Estimates for ideal, clean interfaces

Tl(0001) on BaO-ended BaTiO3(001) (cubic perovskite structure) by estimated r²SCAN+rVV10 (remark: this method failed a lab check: a work of adhesion's change between two substrates) → work of separation 0.42 J/m²
LiGa(100) [Fd-3m] deposited on Hf$_{3}$AlN(010) [Cmcm] by estimated r²SCAN+rVV10 → work of separation 2.71 J/m²
ZrIr$_{3}$(100) [Pm-3m] deposited on Nb$_{3}$Si$_{2}$(100) [P4/mbm] by estimated r²SCAN+rVV10 → work of separation 5.29 J/m²
Im-3m Na(100) on Pm-3m ScAl3(110) by estimated r²SCAN+rVV10 → work of separation 0.89 J/m²
Ta$_{3}$AlC$_{2}$(0001) [P6$_{3}$/mmc] deposited on radium(100) [Im-3m] by estimated r²SCAN+rVV10 → work of separation 1.44 J/m²
P6/mmm SrAg5(0001) on P6/mmm YCo5(10-10) by estimated r²SCAN+rVV10 → work of separation 2.77 J/m²
palladium monotelluride (0001) [P6$_{3}$/mmc] deposited on indium(101) [I4/mmm] by estimated r²SCAN+rVV10 → work of separation 1.91 J/m²
YbHg(110) [Pm-3m] deposited on gallium germanium telluride (0001) [R-3m] by estimated r²SCAN+rVV10 (remark: this method failed a lab check: work of separation) → work of separation 0.93 J/m²
titanium diboride (0001) [P6/mmm] deposited on dititanium oxide (0001) [P-3m1] by estimated r²SCAN+rVV10 → work of separation 8.88 J/m²
iridium(111) [Fm-3m] deposited on CaZn$_{2}$As$_{2}$(0001) [P-3m1] by estimated r²SCAN+rVV10 (remark: this method failed a lab check: work of separation) → work of separation 2.26 J/m²
Pd$_{3}$Sn(110) [Pm-3m] deposited on PrCd(100) [Pm-3m] by estimated r²SCAN+rVV10 → work of separation 3.71 J/m²
Ce(001) on WSi2(110) (molybdenum disilicide structure) by estimated r²SCAN+rVV10 (remark: this method has passed no lab check, and failed one on pairs that react) → work of separation 3.08 J/m²
zinc(0001) [P6$_{3}$/mmc] deposited on ditungsten carbide (010) [Pbcn] by estimated r²SCAN+rVV10 → work of separation 3.2 J/m²
SrCuAs(0001) [P6$_{3}$/mmc] deposited on dysprosium chloride (001) [Cmcm] by estimated r²SCAN+rVV10 → work of separation 0.73 J/m²
copper indium oxide (01-12) [R-3m] deposited on Th$_{2}$N$_{2}$Te(101) [I4/mmm] by estimated r²SCAN+rVV10 → work of separation 1.08 J/m²
Mo$_{3}$Al$_{2}$C(110) [P4$_{1}$32] deposited on Ti$_{3}$B$_{4}$(001) [Immm] by estimated r²SCAN+rVV10 → work of separation 3.8 J/m²
aluminum tantalate (001) [Pbcn] deposited on strontium selenide (100) [Fm-3m] by estimated r²SCAN+rVV10 → work of separation 0.83 J/m²
P-31m PbSb2O6(10-12) on Pm-3m K3OI(100) by estimated r²SCAN+rVV10 → work of separation 1.77 J/m²
Y$_{2}$BiO$_{2}$(101) [I4/mmm] deposited on MgPdF$_{6}$(01-12) [R-3] by estimated r²SCAN+rVV10 (remark: this method failed a lab check: work of separation) → work of separation 3.43 J/m²
iron(110) [Im-3m] deposited on yttrium disilicide (10-11) [P6/mmm] by estimated r²SCAN+rVV10 → work of separation 3.42 J/m²
lead(111) [Fm-3m] deposited on triiron aluminide (111) [Fm-3m] by estimated r²SCAN+rVV10 → work of separation 2.17 J/m²
manganese arsenide (10-10) [P6$_{3}$/mmc] deposited on beryllium selenide (110) [F-43m] by estimated r²SCAN+rVV10 (remark: this method failed a lab check: work of separation) → work of separation 0.31 J/m²
titanium monoxide (20-1) [C2/m] deposited on rhodium(100) [Fm-3m] by estimated r²SCAN+rVV10 → work of separation 4.26 J/m²
Pt$_{3}$Sn(111)/lithium metasilicate (100) (lithium metasilicate structure) interface by estimated r²SCAN+rVV10 (remark: this method failed a lab check: a work of adhesion's change between two substrates) → work of separation 0.58 J/m²
P-3m1 Er2O2Se(01-11) on Fm-3m BaO(100) by estimated r²SCAN+rVV10 → work of separation 0.73 J/m²
thorium monophosphide (100) [Fm-3m] deposited on silver aluminum selenide (110) [I-42d] by estimated r²SCAN+rVV10 (remark: this method failed a lab check: work of separation) → work of separation 1.12 J/m²
TbHg(111) [Pm-3m] deposited on LaZn(100) [Pm-3m] by estimated r²SCAN+rVV10 → work of separation 2.22 J/m²
Ca(111) on RuO2(110) (rutile structure) by estimated r²SCAN+rVV10 (remark: this method has passed no lab check, and failed one on pairs that react) → work of separation 4 J/m²
chromium(110)/Pt-ended PtCoO$_{2}$(0001) (delafossite structure) interface by estimated r²SCAN+rVV10 (remark: this method has passed no lab check, and failed one on pairs that react) → work of separation 6.51 J/m²
tantalum disilicide (10-11) [P6$_{4}$22] deposited on strontium nitride iodide (0001) [R-3m] by estimated r²SCAN+rVV10 (remark: this method failed a lab check: work of separation) → work of separation 0.23 J/m²
Fd-3m TiW(100) [bcc (100)] on Cmc21 MoP2(010) by estimated r²SCAN+rVV10 → work of separation 4.48 J/m²
nickel(001)/diniobium carbide (0001) (anti-CdI2 structure) interface by estimated r²SCAN+rVV10 (remark: this method has passed no lab check, and failed one on pairs that react) → work of separation 5.35 J/m²